crystal; symmetry; case; theory; ionization energy [eV]
Zn4CsAs3; P4/mmm, No. 123; (001) slab; ML-r²SCAN+rVV10; 1.5
ZnKSb; P6_3/mmc, No. 194; (11-24) slab; ML-r²SCAN; 3.9